Estimates from a network trained on simulations for known or invented materials (not first-principles results)

At the ML-DFT-r2SCAN level, the (0001) surface of Sm2O2Te (space group P-3m1) (from the bulk band edges) (remark: 4f levels left out) shows an ionization potential of 4.10 eV.
At the ML-DFT-HSE06 level, the (0 0 1) surface of silver metasilicate (space group P2/m) (from the bulk band edges) shows an ionization potential of 6.21 eV.
At the ML-DFT-r2SCAN level, the (01-18) surface of BeAlPTe (space group R3m) (from the bulk band edges) shows an ionization potential of 5.48 eV.
According to ML-r2SCAN+rVV10, the (1 0 0) surface of bismuth oxysulfide (space group C2/c) (from the bulk band edges) has an ionization potential of 4.93 eV.
According to ML-DFT-r2SCAN, the (1 0 0) surface of ZnTaNbO6 (zinc tantalum niobium oxide) (space group Cm) (from the bulk band edges) has an ionization potential of 7.23 eV.
At the ML-DFT-r2SCAN level, the (1 1 2) surface of RhSi3As3 (space group P21) (from the bulk band edges) shows an ionization potential of 5.41 eV.
According to ML-DFT-HSE06, the (001) surface of LaTiSi2O7 (space group C2) (from the bulk band edges) has an ionization potential of 5.60 eV.
At the ML-DFT-HSE06 level, the (1 0 0) surface of LuZnSbO (space group P4/nmm) (from the bulk band edges) shows an ionization potential of 3.71 eV.
According to ML-DFT-r2SCAN, the (0 1 0) surface of Ti3GeO8 (space group Cmmm) (from the bulk band edges) has an ionization potential of 7.67 eV.
At the ML-DFT-r2SCAN level, the (001) surface of MnTaF6 (space group I4/mmm) (from the bulk band edges) shows an ionization potential of 4.71 eV.
According to ML-DFT-HSE06, the (11-22) surface of trigonal rubidium hexafluorogermanate (from the bulk band edges) has an ionization potential of 10.41 eV.
According to ML-DFT-HSE06, the (1 1 1) surface of Rb4Au3Br (rubidium gold bromide) (space group Im-3m) (from the bulk band edges) has an ionization potential of 3.52 eV.
At the ML-DFT-HSE06 level, the (11-20) surface of lithium metaborate (space group R-3c) (from the bulk band edges) shows an ionization potential of 7.60 eV.
At the ML-DFT-r2SCAN level, the (0 1 0) surface of lanthanum tantalate (space group P2/c) (from the bulk band edges) shows an ionization potential of 7.40 eV.
At the ML-DFT-r2SCAN level, the (20-21) surface of SbPO5 (space group P63/mmc) (from the bulk band edges) shows an ionization potential of 9.23 eV.
At the ML-DFT-HSE06 level, the (0 1 0) surface of CdBeS2 (cadmium beryllium sulfide) (space group Pmc21) (from the bulk band edges) shows an ionization potential of 6.57 eV.
According to ML-DFT-HSE06, the (20-21) surface of AgInGeO4 (space group P321) (from the bulk band edges) has an ionization potential of 7.32 eV.
At the ML-r2SCAN+rVV10 level, the (0 1 0) surface of V(NH3)O2F (space group Pc) (from the bulk band edges) shows an ionization potential of 7.26 eV.
According to ML-DFT-r2SCAN, the (0 1 0) surface of NaV4O11 (sodium vanadium oxide) (space group Cm) (from the bulk band edges) has an ionization potential of 7.55 eV.
According to ML-DFT-HSE06, the (0 1 0) surface of CaHgTi2O6 (calcium mercury titanium oxide) (space group Pmmn) (from the bulk band edges) has an ionization potential of 7.19 eV.
At the ML-r2SCAN+U level, the (0 0 1) surface of double perovskite Ca2MnWO6 (from the bulk band edges) shows an ionization potential of 3.66 eV.
At the ML-DFT-HSE06 level, the (1 0 1) surface of ThHf2N4 (thorium hafnium nitride) (space group Cmcm) (from the bulk band edges) shows an ionization potential of 4.61 eV.
According to ML-DFT-HSE06, the (11-20) surface of Th2(CN2)N2 (space group P-3m1) (from the bulk band edges) has an ionization potential of 4.45 eV.
At the ML-r2SCAN+U level, the (201) surface of ZnCoF4 (space group Cmmm) (from the bulk band edges) shows an ionization potential of 7.34 eV.